Estimates for ideal, clean interfaces

We ran ML-r2SCAN+rVV10 on the cubic Al(111)/monoclinic NiPS$_3$(001) interface (remark: this method failed a lab check: work of separation) and found that its W$_{sep}$ is 0.47 J/m2.
When the orthorhombic Sr$_3$As$_4$(110)/orthorhombic SrHfO$_3$(010) interface is calculated with ML-r2SCAN+rVV10, the W$_{sep}$ is 0.97 J/m2.
When the tetragonal Pa(110)/hexagonal Hf$_5$Al$_3$N(0001) interface is calculated with ML-r2SCAN+rVV10, the W$_{sep}$ is 4.05 J/m2.
We ran ML-r2SCAN+rVV10 on the monoclinic NbTe$_2$(10$\bar{1}$)/rhombohedral GaF$_3$(10$\bar{1}$4) interface (remark: this method failed a lab check: work of separation) and found that its W$_{sep}$ is 0.46 J/m2.